## hexagonal Hf$_2$SnSe [P6$_3$/mmc, #194]
ML-PBEsol results
modulus of elasticity in shear: 47.7 GPa